Surrogate-model predictions

film of rock-salt LiF(100) on cubic CsPbBr3(100) by surrogate r²SCAN+rVV10 → work of separation 0.3 J/m²
I4/m Ti5Se4(100) on F-43m BAs(110) by surrogate r²SCAN+rVV10 (remark: this method failed a lab check: work of separation) → work of separation 1.13 J/m²